Surrogate-model predictions

P-6m2 NbN(10-12) on Fd-3m Co3O4(100) by ML-predicted r2SCAN+rVV10 (remark: this method failed a lab check: work of separation) => work of separation 4.77 J/m²
Fm-3m Ac(100) on Pm-3m HoRh(111) by ML-predicted r2SCAN+rVV10 => work of separation 2.74 J/m²